# Output of a DFT surrogate for possibly hypothetical materials (not calculations)

Within ML-r2SCAN, Ti4ZnSi3 [P63/mmc] is found to have an abs. cross section per particle volume (small sphere in water, 400–700 nm) of 14.8 μm²/μm³.

Within ML-r2SCAN, Ca2Mg9Ag6Sn3Rh10 [Cmmm, No. 65] is found to have an unscreened Drude plasma frequency ħω_p of 3.71 eV.